Estimated by a model fitted to DFT

With estimated r2SCAN+rVV10, we obtain for hexagonal ScB2(10-11) covered by orthorhombic RuB2(100) a work of separation of 3.5 J/m².

Calculations on Na(110) on top of BeO(11−20) with estimated r2SCAN+rVV10 (remark: this method failed a lab check: a work of adhesion's change between two substrates) yield a work of separation of 0.4 J/m².

With estimated r2SCAN+rVV10, we obtain for P2/c Lu2WO6(101) on R-3c Ga2O3(01-12) a work of separation of 2.2 J/m².

With estimated r2SCAN+rVV10, we obtain for B2 VTc(110) covered by trigonal Zr5Te6(11-20) a work of separation of 2.8 J/m².

Calculations on Y(0001) on top of 4H-structured SiC(10−10) with estimated r2SCAN+rVV10 (remark: this method failed its lab check) yield a work of separation of 3.7 J/m².

With estimated r2SCAN+rVV10, we obtain for Fm-3m InTe(111) on Fm-3m Co2MnSi(110) a work of separation of 1.8 J/m².

Calculations on I-4 ZnIn2Se4(001) on Pnma CaSnO3(010) with estimated r2SCAN+rVV10 yield a work of separation of 1.2 J/m².

Calculations on Pm-3m YZn(100) on P-3m1 BaMg2Sb2(0001) with estimated r2SCAN+rVV10 (remark: this method failed a lab check: work of separation) yield a work of separation of 1.5 J/m².

With estimated r2SCAN+rVV10, we obtain for Pnma Ni3B(010) on Pnma Cr3C(001) a work of separation of 5.5 J/m².

With estimated r2SCAN+rVV10, we obtain for mullite-type Bi2Al4O9(010) covered by hexagonal Nb2GaC(0001) (remark: this method failed a lab check: work of separation) a work of separation of 2.8 J/m².

With estimated r2SCAN+rVV10, we obtain for hexagonal Tc(10-11) covered by hexagonal HfB2(10-11) a work of separation of 5.2 J/m².

With estimated r2SCAN+rVV10, we obtain for trigonal Er2O2Se(01-11) covered by hexagonal NbN(10-11) (remark: this method failed a lab check: work of separation) a work of separation of 2.2 J/m².

With estimated r2SCAN+rVV10, we obtain for C49 ZrSi2(021) covered by hexagonal LaGa2(10-11) a work of separation of 2 J/m².

With estimated r2SCAN+rVV10, we obtain for cubic Ge(100) covered by cubic KZnF3(100) a work of separation of 0.8 J/m².

With estimated r2SCAN+rVV10, we obtain for cubic SrMg(111) covered by bcc Li(111) a work of separation of 1.1 J/m².

With estimated r2SCAN+rVV10, we obtain for monoclinic Cu2SnS3(010) covered by fcc Pd(110) (remark: this method failed a lab check: work of separation) a work of separation of 2.6 J/m².